Estimates, from a fitted model

Columns: ML-estimated fundamental band gap [electronvolts]; ML-estimated bulk modulus [GPa]; ML-estimated heat conductivity [W/(m K)]; ML-estimated highest optical mode frequency [meV]; ML-estimated Debye temperature [K]
CsKLuScS4, 3.30 49.4 1.7 41.7 280
LiCu2.85K0.15HfSe4, 2.24 43.0 1.4 41.9 200
CdGa2O3.9S0.1, 3.60 162 6.4 88.0 420
Bi2Se1.1Te1.9, 0.26 39.0 1.0 18.7 170
Eu4LaGe3AsSe13, 1.62 40.2 0.76 35.4 200
GdCr0.95Ni0.05O3, 3.18 201 4.0 87.4 520
GdLa(VO4)2, 3.48 111 4.9 110 370
HoMnSbTe4, 0.42 37.7 0.9 22.4 180
tetragonal Lu0.56Pr0.44VO4 (I41/amd), 3.47 125 6.4 112 390
Ca0.94Ba0.06S, 4.41 62 8 33.8 410
Al3ClO5, 6.44 110 7.4 118 620
La0.3Sb1.7S3, 1.45 34.6 0.77 40.9 230
In8S1.55Te13.45, 0.99 24.4 0.56 33.0 160
AuCr0.97Co0.03S2, 1.60 77 2.5 53.7 220
orthorhombic iodine trifluoride (Cmc21), 3.28 13.6 1.1 75.2 170
LaCdHBr4, 4.00 21.9 0.61 95.6 150
In0.8Ga1.2Se3, 2.19 38.1 1.1 35.0 210
MnZn(SnN2)2, 1.30 152 13 84.2 450
Cd0.29Hg0.71Te, 0.18 41.6 1.0 18.9 140
In0.4La1.6FeO4 (Fd-3m), 1.77 144 2.1 81.3 390
Ba2CdSbP, 0.93 36.6 0.9 30.2 190
Yb4Te3S4, 1.07 55 1.6 33.6 190
Ba3.16Nd0.84Bi3, 0.19 31.2 0.74 17.6 150
Li2HfTe0.95W0.05O6, 3.88 130 4.1 104 520